Task: estimate the ML-HSE06 result for Ce2AsO3 (space group P-62m).
Answer: ΔEf -2.9 eV per atom

Task: estimate the ML-r²SCAN+rVV10 with HSE06 band edges result for La4Ti3O12(0001) contacted by Zr(0001) (remark: this method failed a lab check).
Answer: n-type barrier height 0.4 eV

Task: estimate the ML-r2SCAN result for MnNi2Au (space group P4/mmm).
Answer: intraband plasma frequency 5.8 eV

Task: estimate the ML-r²SCAN+rVV10 with HSE06 band edges result for P21/m ZrTe3(001) on P-4m2 CdZnTe2(112) [zincblende (110)] (remark: this method failed a lab check).
Answer: n-type barrier height 1.3 eV

Task: estimate the ML-HSE06+SOC result for GaAs/Si0.125Ge0.875, pseudomorphic on AlP0.375Sb0.625(110) (remark: this method failed a lab check).
Answer: conduction band lineup (Si0.125Ge0.875 measured from GaAs) 0.0 eV

Q: What does ML-r²SCAN+rVV10 give for F24H8I2MgMo15N2 (space group No. 2)?
A: The effective mass of electrons is 14 m0.

Q: What does ML-HSE06+SOC give for AlAs0.1875Sb0.8125/InAs0.5P0.25Sb0.25 on GaAs(001) (remark: this method failed a lab check)?
A: The valence band lineup (AlAs0.1875Sb0.8125 measured from InAs0.5P0.25Sb0.25) is -0.1 eV.

Task: estimate the ML-r2SCAN result for VFe10Co6Ni2Ru (space group P4/mmm).
Answer: intraband plasma frequency 4.4 eV